Learned estimates of DFT results for possibly hypothetical materials:

Task: estimate the ML-r2SCAN meta-GGA result for crystalline Os3Ni on amorphous Al2O3 (remark: a learned potential made the glass).
Answer: W_sep (unrelaxed) 1.39 J/m²